# A fitted model's guesses (not simulated directly)

We ran ML-r²SCAN+rVV10 on F-43m CdS(110) on P4/mmm CoPt(001) (remark: this method failed a lab check) and found that its work of interfacial separation is 2.10 J/m^2.
When orthorhombic Hf3AlN(001)/orthorhombic Cu3Sn(001) is calculated with ML-r²SCAN+rVV10 (remark: this method failed a lab check), the work of interfacial separation is 2.78 J/m^2.
We ran ML-r²SCAN+rVV10 on P21/c MoO2(100) on Pnma SnS(100) (remark: this method failed a lab check) and found that its work of interfacial separation is 0.54 J/m^2.
We ran ML-r²SCAN+rVV10 on cubic MgSe(100)/trigonal Te(10-10) (remark: this method failed a lab check) and found that its work of interfacial separation is 0.30 J/m^2.